# Values estimated by a neural network for real and hypothetical materials (not calculations)

compound, space group, functional, bulk modulus B [GPa]
Co3 Ni4, "Pm-3m, No. 221", ML-r²SCAN, 217
Sc6MnSi2PSe5, Imma, ML-r²SCAN, 80